Estimated by a model fitted to DFT

According to ML-estimated HSE06, Mg_Al-N_i in wurtzite AlN (remark: shallow levels aren't counted) has a transition level below conduction band (0/-1) of 2.74 eV.
According to surrogate HSE06, Mg_Ga-N_i in β-Ga2O3 (remark: shallow levels aren't counted) has a transition level below conduction band (+1/0) of 2.3 eV.
At the surrogate HSE06 level, S on C's site next to Te on C's site in 4H-SiC (P63mc) (remark: shallow levels aren't counted) shows a transition level below conduction band (+4/+2) of 1.6 eV.
At the surrogate HSE06 level, Ti on Si's site next to Y on Si's site in beta-Si3N4 (P63/m) (remark: shallow levels aren't counted) shows a transition level below conduction band (-1/-2) of 1.51 eV.
At the ML-predicted HSE06 level, Na_Ge-H_i in rutile GeO2 (remark: shallow levels aren't counted) shows a transition level below conduction band (0/-1) of 2.69 eV.
According to ML-HSE06, W on La's site next to a vacancy of Al in rhombohedral LaAlO3 (R-3c) (remark: shallow levels aren't counted) has a transition level below conduction band (0/-1) of 2.26 eV.
According to ML-estimated HSE06, B on Si's site next to Cl on O's site in HfSiO4 (I41/amd) (remark: shallow levels aren't counted) has a transition level below conduction band (+1/0) of 6.28 eV.
At the ML-HSE06 level, Fe_Y-Si_Y in bixbyite O3Y2 (remark: shallow levels aren't counted) shows a transition level below conduction band (+2/+1) of 4.65 eV.
At the surrogate HSE06 level, Be_Al-Cu_i in α-Al2O3 (R-3c, No. 167) (remark: shallow levels aren't counted) shows a transition level below conduction band (+2/+1) of 6.93 eV.
According to ML-predicted HSE06, nitrogen substituting for oxygen adjacent to boron substituting for zinc in IGZO (P2/m) (modeled as an ordered alloy) (remark: shallow levels aren't counted) has a transition level below conduction band (+3/+1) of 2.02 eV.
According to ML-estimated HSE06, Mn_Hf-C_i in baddeleyite-type HfO2 (remark: shallow levels aren't counted) has a transition level below conduction band (-4/-5) of 0.11 eV.
At the surrogate HSE06 level, Ga on Sn's site next to Mg on Sn's site in rutile SnO2 (P42/mnm) (remark: shallow levels aren't counted) shows a transition level below conduction band (-2/-3) of 0.82 eV.
At the ML-estimated HSE06 level, Ag_Mg-Y_Mg in B1 MgO (remark: shallow levels aren't counted) shows a transition level below conduction band (+2/+1) of 6.18 eV.
According to estimated HSE06, V_Si-Cr_i in quartz (O2Si) (P3221, No. 154) (remark: shallow levels aren't counted) has a transition level below conduction band (+1/0) of 4.95 eV.